Surrogate-model predictions

CrSb (10-10) [P6_3/mmc] grown on TaB2 (0001) [P6/mmm] was studied in estimated r²SCAN+rVV10, where its W_sep equals 3.27 J/m2. SnO2 (110) [P4_2/mnm] grown on BaZnF4 (010) [Cmc2_1] was studied in estimated r²SCAN+rVV10, where its W_sep equals 1.05 J/m2. Within estimated r²SCAN+rVV10, Pnnm CrB4(001) on I41/amd CaCrO4(101) (remark: this method failed a lab check: work of separation) is found to have a W_sep of 1.31 J/m2. Fm-3m ZrB12(100) on Pmc21 AlGaN2(100) [wurtzite (11-20)] was studied in estimated r²SCAN+rVV10 (remark: this method failed a lab check: work of separation), where its W_sep equals 3.45 J/m2.